Ba$_{3}$Zn$_{3}$Fe$_{4}$Se$_{5}$S$_{9}$ in #5 by ML-r2SCAN => predicted energy band gap 0.37 eV
BiOI monolayer/Y(0001) by ML-r²SCAN+rVV10 with HSE06 band edges (remark: this method failed a lab check) => Schottky barrier to the conduction band -0.76 eV
MnMgCO$_{3}$ in #14, oxygen self-interstitial, under the most favorable growth conditions for the defect by ML-r²SCAN with HSE06 band edges (remark: further charges may be stable) => E$_{form}$ (E$_{F}$ at midgap) 1.95 eV
intermetallic La$_{3}$Ga$_{2}$Cu$_{2}$Pt$_{11}$ in #166 by ML-r2SCAN => E$_{f}$ -0.88 eV atom⁻¹
Mg4NiGe4Ru3Pt4 in P-3m1 by ML-r2SCAN => plasma frequency 4.20 eV
CdMgS (93.75% Cd)/InGaP (75% In) interface on GaAs(001) by ML-HSE06 + SOC (remark: this method failed a lab check) => barrier height for holes going from Cd$_{0.9375}$Mg$_{0.0625}$S to In$_{0.75}$Ga$_{0.25}$P -0.99 eV
cubic SrS(100) contacted by face-centered cubic Au(111), lattice match 2 by ML-r²SCAN+rVV10 with HSE06 band edges (remark: this method failed a lab check) => Schottky barrier to the conduction band 1.63 eV
La14Ge2Te4AsP7 in P-4m2 by ML-r²SCAN+rVV10 => K$_{0}$ 70 GPa
SrCaYBiO6 in Cmcm by ML-r2SCAN => static dielectric constant κ 20.9
TbSb$_{3}$S$_{6}$ in #11, hydrogen interstitial by an ML model of the study of a defect (r²SCAN+rVV10, against HSE06's band edges) (remark: further charges may be stable) => defect formation enthalpy at mid-gap E$_{F}$ under the growth conditions most favourable to the defect 1.03 eV
AgAl$_{2}$PSe$_{2}$ in #119, manganese on the aluminum site, under the most favorable growth conditions for the defect by ML-r²SCAN+rVV10 with HSE06 band edges (remark: further charges may be stable) => E$_{form}$ (E$_{F}$ at midgap) 0.37 eV
Ga$_{4}$GeO$_{8}$ in #12, oxygen self-interstitial by ML-HSE06 (remark: further charges may be stable) => transition level ε(0/+1) measured from the VBM 1.56 eV
face-centered cubic Au(100)/monoclinic As$_{2}$Te$_{3}$(100) interface by ML-r²SCAN+rVV10 (remark: this method failed a lab check) => ideal work of separation (W$_{sep}$) 0.89 J m⁻²
ScZr3Bi in P21/c by ML-r2SCAN => E$_{f}$ -0.26 eV atom⁻¹
strontium yttrium gold telluride (SrYAuTe$_{3}$) in #63 by ML-r²SCAN+rVV10 => hole eff. mass 0.42 m_0
SiPd$_{3}$ in #139, neutral palladium vacancy, Pd-rich chemical potentials by ML-r2SCAN => E$_{f}$ 1.15 eV
AgBiTeCl$_{2}$ in #63, carbon on the bismuth site by ML-r²SCAN with HSE06 band edges (remark: further charges may be stable) => transition level ε(-1/0) measured from the VBM 0.24 eV
C$_{16}$H$_{32}$RhN$_{6}$O$_{14}$ in #2 by ML-r²SCAN+rVV10 => predicted energy band gap 1.33 eV
amorphous Se41Ga31Sn19Sc9 oxide by ML-r2SCAN (remark: a learned potential made the glass) => static dielectric constant ε$_{0}$ 10.4
lithium copper bromide (LiCu$_{5}$Br$_{6}$) in #156, (11-20)-oriented surface by ML-r²SCAN+rVV10 => valence band maximum below the vacuum level 5.14 eV
boron monoselenide in #194 by ML-r2SCAN => E$_{f}$ -0.19 eV atom⁻¹
glassy Hf$_{0.36}$Ta$_{0.34}$La$_{0.3}$O$_{2.02}$ by ML-r²SCAN+rVV10 (remark: a learned potential made the glass) => ΔE$_{f}$ -3.53 eV atom⁻¹
K$_{4}$(LaO$_{3}$)$_{2}$·3H$_{2}$O in #15 by ML-r²SCAN+rVV10 => K$_{0}$ 42.2 GPa
Mn3Lu on amorphous ZrO2 by ML-r2SCAN (remark: a learned potential made the glass) => unrelaxed W$_{sep}$ 3.74 J m⁻²